Throughout this document, values are a machine-learned model's estimates of what the named functional would produce, not calculations or measurements. Some random noise has been added.

Here the solute segregation energy (energy with the dopant at its preferred interface site less that with it in the semiconductor) for a single vanadium interstitial in the interfacial region of Re (hcp)/Ge(110) (remark: an idealized interface) is given by estimated r2SCAN as about -3.0 eV.
At the estimated r2SCAN level, the interfacial segregation energy (energy at the preferred interface site, taking the semiconductor interior as zero) for a single In atom replacing Si located at the Si(110)/YGe boundary (remark: an idealized interface) is -1.1 eV.
The predicted defect-defect binding energy for a complex of the Ru adatom and one Fe atom adsorbed on the sheet at nearest-neighbour separation in monolayer MoTe2 (remark: all defects neutral), using estimated HSE06, is about 1.23 eV.
System: a defect pair in SiGe, ordered as zinc blende (the real alloy is random) with a single N interstitial next to interstitial Cr; functional: estimated HSE06; defect binding energy (pair and separate parts all uncharged, positive means bound): about 2.2 eV.
Within the estimated HSE06 approximation, the complex binding energy (sum of the two neutral formation energies minus that of the neutral pair) for a complex of a single B interstitial and P on the Hf sublattice at nearest-neighbour separation in HfO2 (Pca21) takes the value about 3.4 eV.
